Estimates for ideal, clean interfaces

When RuO2(100) deposited on CrO2(110) is calculated with ML-estimated r2SCAN+rVV10, the work of separation is 1.14 J/m².
We ran ML-estimated r2SCAN+rVV10 on P6422 TaSi2(10-10) on I4/mcm Hf2Si(211) and found that its work of separation is 3.61 J/m².
We ran ML-estimated r2SCAN+rVV10 on ScNi2(111) deposited on Nd2O2Se(0001) (remark: this method failed a lab check: work of separation) and found that its work of separation is 1.8 J/m².
When Os(10-10) deposited on Ru(0001) is calculated with ML-estimated r2SCAN+rVV10, the work of separation is 6.01 J/m².
When RhSi(100) deposited on MgB2(10-10) is calculated with ML-estimated r2SCAN+rVV10, the work of separation is 2.73 J/m².
When ScSb(100) deposited on cubic La(100) is calculated with ML-estimated r2SCAN+rVV10, the work of separation is 1.7 J/m².
When Zr9S2(001) deposited on Ta(100) is calculated with ML-estimated r2SCAN+rVV10, the work of separation is 3.89 J/m².
We ran ML-estimated r2SCAN+rVV10 on Li(110) on CaCO3(10−14) (calcite structure) (remark: this method failed a lab check: a work of adhesion's change between two substrates) and found that its work of separation is 0.73 J/m².
When NiSi(001) deposited on Ca(111) is calculated with ML-estimated r2SCAN+rVV10, the work of separation is 2.43 J/m².
We ran ML-estimated r2SCAN+rVV10 on AlB2-type YSi2(11-20) deposited on Sb2TeSe2(0001) (remark: this method failed a lab check: work of separation) and found that its work of separation is 0.53 J/m².
We ran ML-estimated r2SCAN+rVV10 on ZrNi3(0001) deposited on MgBe2N2(0001) (remark: this method failed a lab check: work of separation) and found that its work of separation is 1.47 J/m².
When Nb2C(100) deposited on hexagonal Co(10-11) is calculated with ML-estimated r2SCAN+rVV10, the work of separation is 3.33 J/m².
We ran ML-estimated r2SCAN+rVV10 on NbRh3(100) deposited on ZrRh3(110) and found that its work of separation is 4.66 J/m².
We ran ML-estimated r2SCAN+rVV10 on W2C(010) deposited on Nb5B6(010) and found that its work of separation is 5.1 J/m².
When Tb(10-11) deposited on Lu2Si2O7(010) is calculated with ML-estimated r2SCAN+rVV10 (remark: this method failed a lab check: work of separation), the work of separation is 1.66 J/m².
We ran ML-estimated r2SCAN+rVV10 on LuRh2(111) deposited on NiTe2(0001) and found that its work of separation is 2.29 J/m².
We ran ML-estimated r2SCAN+rVV10 on HgIn(01-12) deposited on Mo3Ge(100) and found that its work of separation is 2.46 J/m².
When Pm-3m HoHg(110) on P63/mmc NbSe2(0001) is calculated with ML-estimated r2SCAN+rVV10, the work of separation is 1.96 J/m².
When CsCl(110) deposited on SrMg2Bi2(0001) is calculated with ML-estimated r2SCAN+rVV10, the work of separation is 0.49 J/m².
When BaCu4S3(010) deposited on HfSe2(0001) is calculated with ML-estimated r2SCAN+rVV10, the work of separation is 0.52 J/m².
When La10Si8O3(10-10) deposited on SnO2(101) is calculated with ML-estimated r2SCAN+rVV10 (remark: this method failed a lab check: work of separation), the work of separation is 2.88 J/m².
We ran ML-estimated r2SCAN+rVV10 on Zr2Se(010) deposited on Ti8C5(0001) and found that its work of separation is 4.04 J/m².
When Re(10-10) deposited on NbB2(0001) is calculated with ML-estimated r2SCAN+rVV10, the work of separation is 6.02 J/m².
We ran ML-estimated r2SCAN+rVV10 on the Ag(111)/BaSO4(100) interface (remark: this method failed a lab check: a work of adhesion's change between two substrates) and found that its work of separation is 0.42 J/m².
We ran ML-estimated r2SCAN+rVV10 on TiTc(100) deposited on FePd(101) and found that its work of separation is 4.45 J/m².
When Im-3m K(110) on I4/mcm Zr2Ni(110) is calculated with ML-estimated r2SCAN+rVV10, the work of separation is 0.92 J/m².
When ZrIr3(111) deposited on ZnWO4(110) is calculated with ML-estimated r2SCAN+rVV10 (remark: this method failed a lab check: work of separation), the work of separation is 1.91 J/m².
When Ta3B2(110) deposited on SrNiF6(11-20) is calculated with ML-estimated r2SCAN+rVV10 (remark: this method failed a lab check: work of separation), the work of separation is 5.1 J/m².
When Tl(0001) deposited on 4H SiC(0001)A is calculated with ML-estimated r2SCAN+rVV10 (remark: this method failed a lab check: work of separation), the work of separation is 1.91 J/m².
We ran ML-estimated r2SCAN+rVV10 on UO3(110) deposited on NaCl(100) and found that its work of separation is 0.28 J/m².
When Pm-3m ScPt(110) on F-43m BN(110) is calculated with ML-estimated r2SCAN+rVV10 (remark: this method failed a lab check: work of separation), the work of separation is 1.32 J/m².
We ran ML-estimated r2SCAN+rVV10 on CdSiAs2(110) deposited on AlGaAs2(100) [zincblende (110)] and found that its work of separation is 1.68 J/m².